Surrogate-model predictions

HfZrO4, B_i(+1), ordered ferroelectric by surrogate r2SCAN => hopping barrier for long-range diffusion 1.31 eV
GeO2 [P42/mnm], Mo(i)(+1), rutile by ML-estimated r2SCAN => diffusion barrier 1.59 eV
ZnTe [F-43m], manganese hopping via vacancies, zinc-blende, on Zn's site, paired with a vacancy of Zn, charge -2 by ML-predicted r2SCAN => migration energy 1.31 eV
cubic SiGe [F-43m, cubic], interstitial vanadium diffusion, ordered zinc-blende, +1 charge state by surrogate DFT-r2SCAN => migration barrier 1.07 eV
LaAlO3, interstitial H with charge +1, rhombohedral by ML-estimated r2SCAN => kinetic barrier to long-range diffusion 0.5 eV
WSe2 [P63/mmc], indium migration by the interstitial mechanism, bulk 2H, charge +1 by surrogate r2SCAN => kinetic barrier to long-range diffusion 1.48 eV
TaC [Fm-3m], Au_C bound to a nearest-neighbour C vacancy, rock-salt by estimated r2SCAN => activation energy for migration 4.11 eV
Al2O3, mobile interstitial W in charge state +6, θ-phase by ML-estimated r2SCAN => hopping barrier for long-range diffusion 2.6 eV
bulk 2H-MoS2, diffusing Ni interstitials with charge +2 by ML-estimated r2SCAN => activation energy for migration 0.99 eV
rock-salt TiN, mobile interstitial He by ML-r2SCAN => energy barrier for diffusion (excluding formation) 0.66 eV
WS2, mobile interstitial Cr with charge +1, bulk 2H by estimated HSE06 => migration barrier 0.93 eV
GaN, I_N with a neighbouring V_N in charge state +3, wurtzite by ML-HSE06 => rate-limiting migration barrier 4.16 eV
monoclinic HfO2, C on interstitial sites with charge 0 by ML-estimated HSE06 => hopping barrier for long-range diffusion 2.13 eV
C [Fd-3m], Pt_C–V_C complex [-2], diamond-cubic by ML-predicted r2SCAN => rate-limiting migration barrier 8.34 eV
BAs, 0 state of Ta_B with a neighbouring V_B, zinc-blende by estimated HSE06 => migration barrier 3.89 eV
ZrSiO4 [I41/amd], interstitial C in charge state -2, zircon-type by ML-estimated HSE06 => hopping barrier for long-range diffusion 1.33 eV
tetragonal SrTiO3, Re interstitial carrying total charge +1 by estimated HSE06 => diffusion barrier 2.15 eV
Au [Fm-3m], vacancy-mediated Ag diffusion, fcc, on Au's site, paired with a vacancy of Au by surrogate r2SCAN => activation energy for migration 0.87 eV
ZnS [F-43m], F migration by the interstitial mechanism, zinc-blende, charge +1 by ML-HSE06 => migration barrier 1.75 eV
zinc-blende CdTe, diffusing Mo interstitials in charge state 0 by surrogate HSE06 => migration barrier 0.86 eV
Ga2O3 [C2/m], nitrogen migration by the vacancy mechanism, β-phase, on O's site, paired with a vacancy of O, charge +3 by ML-predicted r2SCAN => migration barrier 1.78 eV
silicon, Au interstitial with charge 0 by ML-estimated HSE06 => migration barrier 0.33 eV
Si2N2O, interstitial Mo atom, q = +3, orthorhombic by ML-estimated r2SCAN => diffusion barrier 0.9 eV
BN [P63/mmc], mobile interstitial Se, q = 0, hexagonal by ML-estimated r2SCAN => long-range migration barrier 0.14 eV
SiC [F-43m], Ni_i in charge state +1, 3C by ML-HSE06 => migration enthalpy 1.92 eV
wurtzite BeO, Nb on Be moving with a neighbouring V_Be in the +1 charge state by ML-estimated HSE06 => diffusion barrier 2.65 eV
Si3N4 [P63/m], Nb migration by the interstitial mechanism, β-phase, charge +2 by ML-r2SCAN => migration enthalpy 1.23 eV
Y2O3 [Ia-3], diffusing B interstitials, q = +3, bixbyite by ML-estimated HSE06 => energy barrier for diffusion (excluding formation) 2.07 eV
CaF2 [Fm-3m], interstitial Ge diffusion, fluorite-type, charge +4 by ML-r2SCAN => long-range migration barrier 2.32 eV
Y3Al5O12 [Ia-3d], Cr_int in the +3 charge state, garnet by surrogate r2SCAN => kinetic barrier to long-range diffusion 1.18 eV
SiO2 [P3221], interstitial Au diffusion, α-quartz, charge 0 by surrogate r2SCAN => activation energy for migration 0.29 eV
AlN, Ar atom at an interstitial site carrying total charge 0, wurtzite by ML-predicted r2SCAN => long-range migration barrier 0.99 eV